Estimated by a model fitted to DFT

Q: What does estimated HSE06 give for Be at a Hf site paired with a Cu_i interstitial in monoclinic HfO2 (P21/c)?
A: The complex binding energy for total charge -1 is 1.85 eV.

Task: estimate the surrogate HSE06 result for Ni(C) diffusing via V(C) [+1] in SiC (F-43m) (3C).
Answer: kinetic barrier to long-range diffusion 5.34 eV

Q: What does surrogate HSE06 give for cadmium at an aluminum site paired with substitutional gallium on the aluminum sublattice in theta-Al2O3 (remark: shallow levels aren't counted)?
A: The (+1/0) level measured from the valence band maximum is 0.41 eV.

Q: What does ML-estimated HSE06 give for the Pd_Si-Na_i pair in Si-I?
A: The binding energy (positive if they attract) (Pd_Si(0) + Na_i(+1) → Pd_Si–Na_i(+1)) is 0.24 eV.

Q: What does ML-HSE06 give for the Na_Zr-Ta_Zr complex in monoclinic ZrO2 (P21/c)?
A: The charge-conserving binding energy for Na_Zr(-1) + Ta_Zr(+1) → Na_Zr–Ta_Zr(0) is 0.33 eV.

Q: What does ML-predicted HSE06 give for the Fe_i-Fe_i pair in beta-Si3N4 (remark: shallow levels aren't counted)?
A: The +1/0 level relative to the VBM is 3.1 eV.

Q: What does ML-HSE06 give for the +1 state of the H interstitial in MoS2 (P63/mmc) (bulk 2H)?
A: The rate-limiting migration barrier is 0.58 eV.

Q: What does ML-HSE06 give for the Br_O-C_O pair in β-Ga2O3?
A: The fixed-charge binding energy (q = -1) is 1.28 eV.

Q: What does estimated HSE06 give for the C_Y-Se_O pair in cubic Y2O3 (Ia-3)?
A: The energy lowering upon pairing, C_Y(-4) + Se_O(0) → C_Y–Se_O(-4) is 1.98 eV.

Q: What does ML-predicted HSE06 give for the Mg_Be-Si_Be complex in wurtzite BeO?
A: The complex binding energy with E_F at the conduction band's bottom is -0.18 eV.

Q: What does ML-predicted HSE06 give for an interstitial H atom and B occupying one In site on neighbouring sites in bixbyite In2O3?
A: The binding energy of the pair in charge state +1 is 0.89 eV.

Q: What does surrogate HSE06 give for a Cl_O substitution paired with Si replacing a Ge atom in alpha-quartz GeO2 (P3121)?
A: The equilibrium binding energy at mid-gap is -0.2 eV.

Q: What does ML-estimated HSE06 give for the 1NN complex of Ba occupying one Al site with a single N vacancy in wurtzite AlN (remark: shallow levels aren't counted)?
A: The location of ε(+2/+1) above the valence band edge is 1.75 eV.

Q: What does estimated r2SCAN give for interstitial N in charge state +1 in rhombohedral LiTaO3?
A: The migration barrier is 1.27 eV.

Q: What does ML-HSE06 give for the S_O-Ni_i pair in hexagonal La2O3?
A: The binding energy (attraction positive) for S_O(0) + Ni_i(0) → S_O–Ni_i(0) is 0.56 eV.

Q: What does surrogate HSE06 give for In on Zn's site next to Sb on Zn's site in wurtzite ZnO?
A: The binding energy for all-neutral constituents is -0.39 eV.

Task: estimate the estimated HSE06 result for the Mg_Ga substitutional defect with the Fe interstitial as its nearest neighbour in wurtzite GaN.
Answer: Fermi-level-dependent binding energy at the conduction band's bottom 0.32 eV

Task: estimate the ML-HSE06 result for one Ni atom in an interstitial position next to an interstitial Li atom in h-BN (remark: shallow levels aren't counted).
Answer: transition level below conduction band (+2/+1) 4.44 eV

Q: What does ML-hybrid DFT (HSE06) give for antimony on a lattice site next to a vanadium interstitial in Ge?
A: The E<sub>b</sub> (energy cost of separating the pair) for (Sb<sub>Ge</sub>-vanadium<sub>i</sub>)<sup>1+</sup> from Sb<sub>Ge</sub><sup>1+</sup> + vanadium<sub>i</sub><sup>0</sup> is 0.16 eV.

Q: What does ML-HSE06 give for substitutional Ba on the Sc site directly beside Hf at a site normally held by Sc in C-type Sc2O3?
A: The charge-conserving binding energy for Ba_Sc(-1) + Hf_Sc(0) → Ba_Sc–Hf_Sc(-1) is 0.19 eV.

Q: What does ML-estimated HSE06 give for the first-neighbour pair formed by Zn on the Ga sublattice and Ti substituting for Ga in zinc-blende GaAs?
A: The binding energy associated with Ti_Ga(+1) + Zn_Ga(-1) → Ti_Ga–Zn_Ga(0) is 0.33 eV.

Q: What does ML-estimated HSE06 give for Si on W's site next to a vacancy of W in bulk 2H-WS2?
A: The equilibrium binding energy at mid-gap is 0.57 eV.

Task: estimate the ML-HSE06 result for As substituting for Zn paired with an extra, interstitial O atom in InGaZnO4 (P2/m) (an ordered alloy).
Answer: binding energy for As_Zn(+1) + O_i(0) → As_Zn–O_i(+1) 1.2 eV